Every entry in this file is a machine-learned estimate of what the listed functional would return, not a calculated or measured result. Some random noise has been added.

The short answer is that the ML-estimated hybrid DFT (HSE06) E_bind for neutral defects (> 0 is attractive) for the complex formed by substitutional F on the Si site and C at an interstitial site in zinc-blende SiGe (compositionally ordered alloy) is about 2.7 eV.
Here the interstitial detachment energy (cost of moving the added interstitial far from the cluster, all species neutral) for one ruthenium atom in an interstitial position trapped by a vacancy with one Sn on neighbouring lattice sites in diamond cubic Si (Fd-3m) is given by ML-estimated hybrid DFT (HSE06) as 2.86 eV.
The ML-estimated hybrid DFT (HSE06) number for the binding energy Eb (energy cost of separating the pair) for neutral defects of titanium-site palladium adjacent to a titanium vacancy defect in anatase titanium dioxide is 0.1 eV.
ML-estimated hybrid DFT (HSE06) predicts the binding energy (positive if they attract) (between neutral defects) for the Co_Si–Co_Si complex in Si to be 0.3 eV.
